Ba2PuO2(AsO4)2 in C2/m, (001) surface | ML-r2SCAN+U | surface energy 0.45 J/m2
rhombohedral LiAsO3 (lithium metaarsenate) in R-3, (10-17) surface plane | ML-r2SCAN+rVV10 | surface energy 0.83 J/m2
orthorhombic Ir4PtCu intermetallic in Amm2, (113) surface plane | ML-r2SCAN meta-GGA | surface energy 2.20 J/m2
orthorhombic Sc2ZrGa3 intermetallic in Pnma, (130) surface plane | ML-r2SCAN meta-GGA | surface energy 1.53 J/m2
monoclinic strontium lanthanum rhodium oxide Sr3LaRhO6 (001) surface in C2 | ML-r2SCAN+U | surface energy 1.16 J/m2
hexagonal Cd3CoFe12O42V8 (10-12) surface in P63/mmc | ML-r2SCAN+U | surface energy 1.02 J/m2
tetragonal calcium copper tin antimonide Ca2Cu4SnSb3 (001) surface in P-4m2 | ML-r2SCAN meta-GGA | surface energy 0.70 J/m2
Ca3BCr2Ti2O12 in P1, (11-2) surface | ML-r2SCAN meta-GGA | surface energy 1.22 J/m2
tetragonal AuP5S4Y10 (201) surface in P4/mmm | ML-r2SCAN meta-GGA | surface energy 0.81 J/m2
ScTi5Ru6 in Immm, (310) surface | ML-r2SCAN meta-GGA | surface energy 2.86 J/m2
rhombohedral calcium nickel copper silicide CaNiCuSi (11-23) surface in R3m | ML-r2SCAN meta-GGA | surface energy 1.27 J/m2
monoclinic La6Pd5Pt intermetallic in C2, (10-3) surface plane | ML-r2SCAN meta-GGA | surface energy 0.86 J/m2
α-magnesium antimonide (01-13) surface | ML-r2SCAN meta-GGA | surface energy 0.48 J/m2
monoclinic uranium chromium carbide U2Cr2C3 (001) surface in C2/m | ML-r2SCAN meta-GGA | surface energy 1.94 J/m2
rhombohedral manganese gallium germanide Mn4GaGe3 (01-15) surface in R3 | ML-r2SCAN meta-GGA | surface energy 1.00 J/m2
orthorhombic lithium niobium chloride Li4Nb9Cl16 (100) surface in Fmm2 | ML-r2SCAN meta-GGA | surface energy 0.12 J/m2
cubic ordered Ga0.25Al0.75 (100) surface in Pm-3m | ML-r2SCAN meta-GGA | surface energy 0.85 J/m2
trigonal calcium titanium ruthenium oxide CaTiRuO6 (0001) surface in P-31c | ML-r2SCAN meta-GGA | surface energy 0.62 J/m2
triclinic Al2Ga2Mg3Mn2N10Si2 (-112) surface in P1 | ML-r2SCAN meta-GGA | surface energy 1.83 J/m2
tetragonal manganese germanide Mn8Ge (103) surface in I4/mmm | ML-r2SCAN meta-GGA | surface energy 1.61 J/m2
orthorhombic N6O2Si9 (010) surface in Immm | ML-r2SCAN meta-GGA | surface energy 1.62 J/m2
NaPd2PtO6 in Cmmm, (201) surface | ML-r2SCAN meta-GGA | surface energy 1.26 J/m2
tetragonal Hf4IrCu intermetallic in P4/mmm, (001) surface plane | ML-r2SCAN meta-GGA | surface energy 1.83 J/m2
cubic ZnCr2S4 (zinc thiochromite) in Fd-3m, (111) surface plane | ML-r2SCAN+rVV10 | surface energy 1.25 J/m2